A fitted model's guesses for possibly hypothetical materials

Calculations on Sc2MnSiIr2O10 (Fddd) with ML-r2SCAN+U yield a largest atomic moment of 4.1 μB.